These calculated values have been blurred a little, so none is exact

Compound; Space group; Case; Functional; Remark; Result
Nb; Im-3m; substitutional Ta on the Nb sublattice diffusing with a Nb vacancy, bcc; approximate r2SCAN; -; migration energy (in all three dimensions) 0.75 eV
Sc2O3; Ia-3; Hf migration by the interstitial mechanism, bixbyite, charge +4; approximate HSE06; In r2SCAN another form that isn't compact lies up to 0.1 eV below the one that the barrier counts from; migration energy (in all three dimensions) 2.73 eV
zinc-blende ZnTe; -; H_i in charge state +1; approximate r2SCAN; -; long-range migration barrier (in all three dimensions) 0.26 eV
CdTe; F-43m; migration of interstitial Pt, zinc-blende, charge 0; approximate r2SCAN; -; migration barrier (in all three dimensions) 0.83 eV
Al2O3; -; vacancy-assisted Sn on Al sites (with V_Al) with charge -2, θ-phase; approximate r2SCAN; The r2SCAN search in the smaller supercell gave a path whose top lies 0.3 eV above this path's highest saddle in that same cell; migration barrier (along [0 1 0]) 2.47 eV
SiGe; F-43m; migration of interstitial Pt, ordered zinc-blende, charge 0; approximate r2SCAN; -; migration enthalpy (in all three dimensions) 0.75 eV
AlN; P63mc; interstitial Ge diffusion, wurtzite, charge 0; approximate r2SCAN; -; energy barrier for diffusion (excluding formation) (within the (0 0 1) plane) 0.84 eV
La2O3; P-3m1; Ar migration by the interstitial mechanism, hexagonal, charge 0; approximate r2SCAN; -; kinetic barrier to long-range diffusion (within the (0 0 1) plane) 0.77 eV
ZnSe; -; Si atom at an interstitial site carrying total charge 0, zinc-blende; approximate HSE06; -; activation energy for migration (in all three dimensions) 0.55 eV
BeO; -; diffusing Hf interstitials, q = +4, wurtzite; approximate HSE06; -; long-range migration barrier (within the (0 0 1) plane) 1.79 eV
rutile TiO2; -; interstitial F atoms in the -1 charge state; approximate r2SCAN; In r2SCAN a form with the displaced host atom further from the guest, or the host further rearranged, lies up to 0.2 eV below the lowest compact form; diffusion barrier (along [0 0 1]) 0.24 eV
GaP; -; As on P moving with a neighbouring V_P carrying total charge +1, zinc-blende; approximate HSE06; -; rate-limiting migration barrier (in all three dimensions) 3.37 eV
NiSi; -; C atom at an interstitial site, orthorhombic; approximate r2SCAN; -; hopping barrier for long-range diffusion (along [1 0 0]) 0.87 eV
GeO2; P3121; +1 state of Na_i, α-quartz; approximate HSE06; 1 of the search's elastic bands or relaxations gave no result, which could hide a lower path; migration enthalpy (along [0 0 1]) 0.01 eV
ZnS; F-43m; Ni migration by the interstitial mechanism, zinc-blende, charge +1, unpaired electrons: 1; approximate r2SCAN; The lowest form's or the saddle's largest moves, in the smaller cell and then in HSE06, add up to over 0.8 Å, so HSE06's value is less sure; migration barrier (in all three dimensions) 0.6 eV
SnO2; P42/mnm; -4 state of Sn-site Ge with an adjacent Sn vacancy, rutile; approximate r2SCAN; r2SCAN's barrier changed by -0.31 eV from the smaller supercell to the larger, so it may not be converged in the cell's size; migration barrier (in all three dimensions) 3.04 eV
InP; -; Al substituting In and migrating via a In vacancy carrying total charge -3, zinc-blende; approximate r2SCAN; -; migration energy (in all three dimensions) 1.9 eV
Ge; Fd-3m; Te_Ge + V_Ge complex in charge state -2, diamond-cubic; approximate r2SCAN; -; migration energy (in all three dimensions) 1.04 eV
SnO; -; He interstitial in the 0 charge state, tetragonal; approximate r2SCAN; -; diffusion barrier (within the (0 0 1) plane) 0.35 eV
GaAs; F-43m; P hopping via vacancies, zinc-blende, on As's site, paired with a vacancy of As, charge -1; approximate HSE06; -; migration barrier (in all three dimensions) 2.51 eV
rhombohedral LaAlO3; -; interstitial Be in the +2 charge state; approximate HSE06; -; rate-limiting migration barrier (in all three dimensions) 0.93 eV
Cu; -; Mg on Cu moving with a neighbouring V_Cu, fcc; approximate r2SCAN; -; activation energy for migration (in all three dimensions) 1.07 eV
ZrO2; P21/c; diffusing Pt interstitials in charge state +2, monoclinic; approximate r2SCAN; -; hopping barrier for long-range diffusion (along [1 0 1]) 3.15 eV
fluorite-type CoSi2; -; diffusing O interstitials; approximate r2SCAN; -; long-range migration barrier (in all three dimensions) 0.89 eV